Estimates, from a fitted model

# ML-estimated formation enthalpy [eV/atom]; ML-estimated linear thermal expansion coefficient [10⁻⁶/K]; ML-estimated Young's modulus [GPa]
W<sub>3</sub>B: -0.18, 5.7, 440
CoH<sub>2</sub>Mo<sub>0.1</sub>S<sub>0.9</sub>O<sub>5</sub>: -1.40, 14.8, 66
NaLi2YbCl2F12: -2.22, 29.3, 31
Mo<sub>0.1</sub>Pt<sub>1.9</sub>: 0.01, 9.1, 170
AgZnH<sub>3</sub>: 0.09, 20.9, 47
Co<sub>2</sub>Se: -0.17, 16.4, 100
Si<sub>3</sub>H: 0.00, 7.4, 90
CaB: -0.32, 13.0, 78
CaAlSiClO<sub>4</sub>: -3.24, 9.7, 150
LaYAg<sub>16</sub>Sn<sub>2</sub>Te<sub>15</sub>: -0.38, 18.3, 33
K<sub>2</sub>BH<sub>5</sub>: -0.35, 37.0, 20
Ge<sub>2</sub>Sb<sub>2</sub>S<sub>5</sub> (P-3m1): -0.34, 15.1, 49
Pd<sub>5</sub>Sb<sub>3</sub>: -0.51, 15.1, 73
RhB<sub>3</sub>: -0.20, 7.5, 330
Cl<sub>6</sub>LaTl<sub>3</sub> (Fm-3m): -1.71, 27.0, 22
Nd4SiSe8: -1.84, 12.5, 74
CrTc6Ag2O25: -1.32, 20.0, 38
AlS: -1.22, 12.0, 53
TlZnGaSe3: -0.68, 10.7, 45
LaNi<sub>2</sub>P: -0.91, 12.0, 110
Al<sub>23</sub>Ni<sub>50</sub>: -0.48, 12.9, 190
BOs<sub>2</sub>: -0.10, 6.2, 440
NaBBr4: -1.06, 36.4, 12
Rb2HfBr6: -1.93, 35.2, 18
SIr3: 0.00, 6.6, 240
DyO<sub>5</sub>Sn<sub>4</sub>: -2.01, 13.7, 72
ErReGe4: -0.38, 11.0, 180
C<sub>3</sub>N: 0.19, 13.1, 80
VSb: -0.22, 11.5, 130
Lu<sub>7.73</sub>PdCd<sub>5.27</sub> (P6<sub>3</sub>/mmc): -0.41, 14.0, 80
Li<sub>7</sub>P<sub>2</sub>Cl (F-43m): -1.03, 26.1, 71
LiBrO<sub>3</sub>: -0.74, 43.2, 48